Surrogate-model predictions

Nb5Te4(100) grown on TaMoN(001) | ML-predicted r2SCAN+rVV10 | separation work 0.61 J/m2
Sr(111) on CoSi(110) (FeSi structure) | ML-predicted r2SCAN+rVV10 (remark: this method has passed no lab check, and failed one on pairs that react) | ideal work of separation (W_sep) 2.07 J/m2
PdHg(110) grown on Li(110) | ML-predicted r2SCAN+rVV10 | separation work 2.15 J/m2
NbPd3(001) grown on CaF2(110) | ML-predicted r2SCAN+rVV10 (remark: this method failed a lab check: work of separation) | separation work 1.04 J/m2
P42/mnm Ti2N(210) on P4/mbm Nb3B2(100) | ML-predicted r2SCAN+rVV10 | separation work 4.27 J/m2
TaGe2(10-11) grown on Sn(110) | ML-predicted r2SCAN+rVV10 | separation work 1.88 J/m2
I4/mmm SrGa4(112) on Pm-3m YbIn(111) | ML-predicted r2SCAN+rVV10 | separation work 1.67 J/m2
CaAg(010) grown on Y2Si2O7(010) | ML-predicted r2SCAN+rVV10 (remark: this method failed a lab check: work of separation) | separation work 1.08 J/m2
PtSi(100) grown on InGa3N4(010) [wurtzite (11-20)] | ML-predicted r2SCAN+rVV10 (remark: this method failed a lab check: work of separation) | separation work 2.54 J/m2
DyH2(111) grown on HoTl(100) | ML-predicted r2SCAN+rVV10 | separation work 1.72 J/m2
VNi3(112) grown on Ba3P14(010) | ML-predicted r2SCAN+rVV10 (remark: this method failed a lab check: work of separation) | separation work 2.19 J/m2
Im-3m Na(110) on P42/mnm RuIn3(101) | ML-predicted r2SCAN+rVV10 (remark: this method failed a lab check: work of separation) | separation work 1.33 J/m2
LaZn5(0001) grown on BaCO3(001) | ML-predicted r2SCAN+rVV10 (remark: this method failed a lab check: work of separation) | separation work 0.65 J/m2
Zn(0001) grown on SrSb2O6(10-11) | ML-predicted r2SCAN+rVV10 (remark: this method failed a lab check: work of separation) | separation work 0.9 J/m2
F-43m BeS(110) on I4/mcm TlInTe2(110) | ML-predicted r2SCAN+rVV10 | separation work 0.26 J/m2
C2/m CoGe(100) on Pm-3n W(100) | ML-predicted r2SCAN+rVV10 | separation work 4.64 J/m2
Sb(0001) grown on YbHg(111) | ML-predicted r2SCAN+rVV10 | separation work 1.29 J/m2
Cu2HgSiS4(010) grown on CaCN2(11-20) | ML-predicted r2SCAN+rVV10 | separation work 0.49 J/m2
ScAl3(111) grown on Ba2MgWO6(111) | ML-predicted r2SCAN+rVV10 (remark: this method failed a lab check: work of separation) | separation work 1.79 J/m2
TaNi2(001) grown on BeO(10-10) | ML-predicted r2SCAN+rVV10 (remark: this method failed a lab check: work of separation) | separation work 1.19 J/m2
Fm-3m Rh(111) on Pm-3m CsHgF3(110) | ML-predicted r2SCAN+rVV10 (remark: this method failed a lab check: work of separation) | separation work 1.19 J/m2
YPt3(110) grown on FePt(100) | ML-predicted r2SCAN+rVV10 | separation work 4.07 J/m2
Cd(0001)/LaInO3(100) interface | ML-predicted r2SCAN+rVV10 (remark: this method failed a lab check: a work of adhesion's change between two substrates) | ideal work of separation (W_sep) 0.75 J/m2
tetragonal GeO2(110) grown on NaAlF4(010) | ML-predicted r2SCAN+rVV10 | separation work 0.37 J/m2